Estimated by a model fitted to DFT

crystal & space group & case & functional & result \\
\hline
diamond cubic Si & Fd-3m & interstitial Li next to interstitial vanadium (V, which isn't a vacancy) & surrogate DFT-HSE06 & complex binding energy for Liᵢ⁺¹ + vanadiumᵢ⁰ → (Liᵢ–vanadiumᵢ)⁺¹ (isolated defects minus complex) 0.4 eV \\
polar orthorhombic HfO2 & - & Ta-on-Hf substitution next to an extra Be atom between lattice sites & ML-estimated HSE06 & energy gain upon Ta_Hf(-4) + Be_i(0) → Ta_Hf–Be_i(-4) 1.01 eV \\